Estimates, from a fitted model

Columns: ML-estimated bandgap [electron-volts]; ML-estimated ΔH_f [eV/atom]; ML-estimated highest optical phonon frequency [cm⁻¹]; ML-estimated melting temperature T_m [kelvins]; ML-estimated thermal conductivity [W m⁻¹ K⁻¹]
CoC2(ON)2 is 3.86, -0.49, 2404, 788, 4.25
SrRbB5O9 is 4.40, -2.8, 1517, 1168, 2.63
InAgHg2S4 is 1.10, -0.37, 327, 1129, 0.82
Bi₂SeBr₂O₁₁ is 3.79, -0.57, 880, 769, 1.02
RbZnAsSe₄ (No. 82) is 1.92, -0.63, 303, 838, 0.92
AlCl2.91Br0.09 is 6.65, -1.8, 482, 444, 1.52
DyFeS3 is 0.80, -1.5, 363, 1480, 1.67
In3Ag3SnSe7 is 1.21, -0.43, 208, 997, 0.394
CdPtS is 0.88, -0.50, 281, 1256, 6.4
Cd₃Se₂Br₂ is 2.42, -0.8, 219, 1004, 0.85
LiNb₃(EuS₃)₄ is 1.12, -1.7, 417, 1429, 1.06
Dy₄Ti₀.₉₅Zr₀.₀₅Se₄O₄ is 0.26, -2.9, 566, 1877, 1.61
Mg₀.₈₃Zn₀.₁₇O is 6.29, -2.9, 584, 2462, 9.3
NaK₂FeS₃ is 1.58, -1.2, 385, 1000, 1.40
KAl₃O₅ is 6.70, -3.2, 949, 1846, 4.34
AgCd₃SbO₆ is 2.26, -1.3, 661, 1394, 2.53
YbFe₀.₆Ga₀.₄O₃ is 2.66, -2.8, 681, 1970, 4.27
Pr₃Ge₅N₉O is 3.13, -0.9, 904, 1731, 4.62
Al₀.₀₈Y₀.₉₂N is 2.02, -1.9, 480, 2497, 4.97
LiCs₂LaCl₆ is 7.42, -2.5, 269, 994, 0.67
Tb₃Tl₃Ga₂Se₆S₃ is 1.93, -1.4, 305, 1308, 0.75
Y₂.₈₂Nd₀.₁₈GaSe₆ is 1.96, -1.8, 263, 1502, 1.05
Al0.1In0.53Ga0.37Sb0.4As0.6 is 0.57, -0.27, 336, 1013, 3.11
P₆Br₄Mn₂ (No. 14) is 1.91, -0.57, 459, 827, 3.54
Sr₀.₀₅Ba₀.₉₅La₂Ti₃O₁₀ is 3.39, -3.5, 842, 1941, 1.53
Al₀.₄Ga₀.₆As is 1.94, -0.51, 374, 1480, 13.1
Cu₀.₃K₅.₇Si₂O₇ is 3.27, -2.4, 979, 1221, 1.70
Bi0.06Al5C3N0.94 is 2.05, -0.51, 873, 2096, 10.6
Ni₃PSe₄ is 0.83, -0.38, 385, 1083, 8.6
TmInO₃ is 3.75, -3.0, 633, 2344, 9.9
Sr₄GaAsO₈ (No. 65) is 4.26, -2.8, 768, 1771, 1.87
Tl2MgGeSe4 is 1.52, -0.65, 322, 1002, 0.50